Output of a DFT surrogate for real and hypothetical materials (not simulated directly).

Formula & Symmetry & Case & Theory & Remark & Result \\
\hline
Ti2GaGe & P21/m & - & ML-DFT (r2SCAN) & - & B0 131 GPa \\
orthorhombic C1 Rh1 Si1 V4 Zn1 & Pnma & - & ML-hybrid DFT (HSE06) & - & predicted band gap 0.0 eV \\
a-Sb36S28Se36 & - & - & ML-r²SCAN with HSE06's shift & a learned potential made the glass; this method failed a lab check & predicted optical band gap (Tauc) 1.5 eV \\
triclinic Al1 Cd1 Cr3 S10 Sb4 & P1 & - & ML-r²SCAN and r²SCAN+rVV10 & - & static εr 16 \\
Lu4Hf6Ga2N5 & C2/m & - & ML-DFT-PBEsol & - & predicted band gap 0.0 eV \\
amorphous Al82Hf18 oxynitride with 54% N & - & - & ML-r²SCAN+rVV10 & a learned potential made the glass & per-atom formation energy -2.2 eV/atom \\
a-Ga5Sb44Te51 & - & - & ML-r²SCAN+rVV10 & a learned potential made the glass & per-atom formation energy 0.0 eV/atom \\
orthorhombic C2 N4 Sr1 Zn1 & Pbca & - & ML-DFT (r2SCAN) & - & mh* 3 m0 \\
amorphous SiO2/HfO2 interface modified by an oxide layer of 75 at.% Li and 25 at.% Mo on a cation basis & - & - & ML-DFT (r2SCAN) & a learned potential made the glass; this method failed a lab check; the HfO2 is largely crystalline & ΔVth -0.87 V \\
monoclinic Al1 Ge1 H4 N1 O4 & Cc & - & ML-DFT (r2SCAN) & - & electronic contribution to the dielectric constant from r2SCAN 2.6 \\
Na2SrAl10O16F2 & P3m1 & - & ML-DFT (r2SCAN) & - & modulus of elasticity in shear 71 GPa \\
rhombohedral C6 Co2 Hf12 Ir1 (11-20) & R3m & - & ML-DFT (r2SCAN) & - & work function Φ 3.5 eV \\
interface between VPd2 and boron phosphide (001) & - & - & ML-DFT (r2SCAN) & - & specific interfacial energy 0.9 J/m^2 \\
La3InO6 & Cmc21 & interstitial Pd & an ML model of the study of a defect (r²SCAN, against HSE06's band edges, with one trapped carrier's self-interaction removed) & further charges may be stable & defect formation energy at mid-gap under the most favorable growth conditions 2.4 eV \\
thallium (0001) bonded to rock salt-type calcium oxide (110) & - & - & ML-r²SCAN+rVV10 with HSE06 band edges & - & Schottky barrier height for electrons 2.0 eV \\
amorphous Sb59Ta41 oxynitride with 6% N & - & - & ML-hybrid DFT (HSE06) & a learned potential made the glass & predicted electronic gap counting tail states 3.6 eV \\